crystal & space group & theory & energy of formation [eV per atom] \\
\hline
rhombohedral TlNi₂SbO₆ & R3 & ML-r2SCAN+U & -1.3 \\
monoclinic NaCaB₅O₉ & P2₁/c & ML-DFT-r2SCAN & -2.7 \\